Learned estimates of DFT results for materials that may not exist (not calculations).

ML-HSE06 on a learned potential's paths run on Ba6TiO8 [Fm-3m], Ba migration by the vacancy mechanism, charge: 2, path: the easiest finished: migration energy ΔEm = 0.96 eV
ML-HSE06 on a learned potential's paths run on rhombohedral YInS3 [R-3, #148], S vacancy migration, ion charge: -2, path: the easiest finished: migration energy ΔEm = 0.98 eV
ML-r2SCAN+U on a learned potential's paths run on LaInTeO6 [P312], La migration by the vacancy mechanism, charge: 3, path: the easiest finished: migration energy ΔEm = 2.82 eV
ML-r2SCAN+rVV10 on a learned potential's paths run on monoclinic CdSbGaSe4 [C2/m, #12], Cd vacancy migration, ion charge: 2, path: the easiest finished: migration energy ΔEm = 0.81 eV
ML-r2SCAN on a learned potential's paths run on monoclinic Cs2ReN3 [Cc, #9], Re_i diffusion, ion charge: 2, path: the easiest finished: migration energy ΔEm = 1.09 eV
ML-r2SCAN+U on a learned potential's paths run on hexagonal Mn3Be2Cu2O10 [P6_322, #182], O vacancy migration, ion charge: -2, path: the easiest finished: migration energy ΔEm = 1.11 eV
ML-r2SCAN on a learned potential's paths run on tetragonal ScHfFeRu [P4mm, #99], Ru vacancy migration, path: the easiest finished: migration energy ΔEm = 2.67 eV
ML-r2SCAN on a learned potential's paths run on triclinic CrCoSi2 [P1, #1], Si_i diffusion, path: the easiest finished: migration energy ΔEm = 0.80 eV